Surrogate-model predictions

Q: What does estimated r²SCAN+rVV10 give for the L12 NbRh3(111)/cubic magnesium stannide (111) interface (remark: this method failed a lab check: work of separation)?
A: The work of separation is 2.53 J/m².

Task: estimate the estimated r²SCAN+rVV10 result for the fcc cobalt(100)/tetragonal niobium arsenide (001) interface.
Answer: work of separation 4.69 J/m²

Q: What does estimated r²SCAN+rVV10 give for the hexagonal Zr5Al3C(10-10)/cubic ScPt3(100) interface?
A: The work of separation is 5.11 J/m².

Task: estimate the estimated r²SCAN+rVV10 result for the tetragonal pentaniobium trisilicide (100)/body-centered tetragonal indium(001) interface.
Answer: work of separation 2.51 J/m²

Q: What does estimated r²SCAN+rVV10 give for the rhombohedral LaCuO3(11-20)/trigonal CaMg2Bi2(10-11) interface (remark: this method failed a lab check: work of separation)?
A: The work of separation is 1.76 J/m².

Task: estimate the estimated r²SCAN+rVV10 result for Fm-3m MgS(100) on C2/c BiVO4(11-1).
Answer: work of separation 0.51 J/m²

Task: estimate the estimated r²SCAN+rVV10 result for bismuth(0001) on a β-NaFeO2-structured lithium gallate (010) substrate (remark: this method failed a lab check: a work of adhesion's change between two substrates).
Answer: work of separation 0.43 J/m²

Q: What does estimated r²SCAN+rVV10 give for the L12 ScRh3(100)/hexagonal zirconium(0001) interface?
A: The work of separation is 5.95 J/m².

Q: What does estimated r²SCAN+rVV10 give for Fm-3m LiH(100) on P31c Ge3N4(10-10)?
A: The work of separation is 1.59 J/m².

Q: What does estimated r²SCAN+rVV10 give for AgMg(110) on a wolframite-structured indium tantalate (010) substrate (remark: this method failed a lab check: a work of adhesion's change between two substrates)?
A: The work of separation is 1.77 J/m².

Q: What does estimated r²SCAN+rVV10 give for the hexagonal molybdenum monocarbide (11-20)/trigonal MgBe2N2(0001) interface (remark: this method failed a lab check: work of separation)?
A: The work of separation is 2.05 J/m².

Task: estimate the estimated r²SCAN+rVV10 result for P213 FeSi(110) on R-3m B6As(0001).
Answer: work of separation 2.93 J/m²

Q: What does estimated r²SCAN+rVV10 give for lead(001) on an A-type sesquioxide-structured lanthanum oxide (0001) substrate (remark: this method failed a lab check: a work of adhesion's change between two substrates)?
A: The work of separation is 0.4 J/m².

Task: estimate the estimated r²SCAN+rVV10 result for the rutile iridium oxide (100)/hexagonal titanium diboride (10-12) interface.
Answer: work of separation 4.31 J/m²

Q: What does estimated r²SCAN+rVV10 give for I41md NbAs(103) on Pmc21 InGaN2(010) [wurtzite (10-10)] (remark: this method failed a lab check: work of separation)?
A: The work of separation is 1.87 J/m².

Q: What does estimated r²SCAN+rVV10 give for P63/mmc Ti(10-10) on Pmmn Cu3Sn(001)?
A: The work of separation is 3.24 J/m².

Task: estimate the estimated r²SCAN+rVV10 result for the cubic zirconium carbide (100)/orthorhombic vanadium monoboride (111) interface.
Answer: work of separation 3.63 J/m²

Task: estimate the estimated r²SCAN+rVV10 result for the orthorhombic Cu3Sn(001)/tetragonal cobalt distannide (100) interface.
Answer: work of separation 1.4 J/m²

Task: estimate the estimated r²SCAN+rVV10 result for the MAX-phase Ti2AlN(0001)/hexagonal niobium diselenide (0001) interface.
Answer: work of separation 3.09 J/m²

Q: What does estimated r²SCAN+rVV10 give for the orthorhombic ruthenium diboride (001)/tetragonal Nb4O5(100) interface?
A: The work of separation is 5.04 J/m².

Q: What does estimated r²SCAN+rVV10 give for the fcc copper(110)/rutile ruthenium dioxide (101) interface?
A: The work of separation is 1.92 J/m².

Q: What does estimated r²SCAN+rVV10 give for the body-centered tetragonal indium(001)/CdSb-type zinc monoarsenide (100) interface (remark: this method failed a lab check: work of separation)?
A: The work of separation is 0.83 J/m².

Task: estimate the estimated r²SCAN+rVV10 result for the orthorhombic ditungsten carbide (010)/hexagonal aluminum nitride (10-10) interface (remark: this method failed a lab check: work of separation).
Answer: work of separation 3.5 J/m²

Q: What does estimated r²SCAN+rVV10 give for the MAX-phase Ti2AlN(0001)/monoclinic cobalt monogermanide (100) interface?
A: The work of separation is 4.31 J/m².